| compound | space group | case | theory | result |
|---|---|---|---|---|
| amorphous Si–Y–O–N (21.1 at.% Si, 19.5 at.% Y, 35.7 at.% O and 23.8 at.% N) | - | - | an ML model of a learned potential | density 4.11 g/cm³ |
| SrGa2TeC3 | P-1, triclinic | - | ML-r2SCANh | formation energy -0.40 eV/atom |
| nickel scandium hydride (Ni2ScH5) | P4/nmm, tetragonal | - | ML-r2SCAN+rVV10 | formation energy -0.35 eV/atom |
| Yb-In-Ti compound Yb5In2Ti5 | P6/mmm, hexagonal | neutral Ti monovacancy, Ti-rich | ML-r2SCAN+rVV10 | formation energy 1.26 eV |
| cesium silver palladium chloride (CsAgPdCl6) | P312, trigonal | - | ML-r2SCAN+rVV10 | hole mass 15.2 m_e |
| hafnium zirconium carbide (Hf4ZrC4) | P-1, triclinic | (1-20) facet | ML-r2SCAN | surface energy 1.99 J/m2 |
| Mg-In compound MgIn3 | P63/mmc, hexagonal | In/Mg site exchange, charge: 0 | ML-r2SCAN | energy to exchange two nearby atoms 0.28 eV |
| Dy3WO6(BO3) | P63 | - | ML-r2SCAN | formation energy -3.34 eV/atom |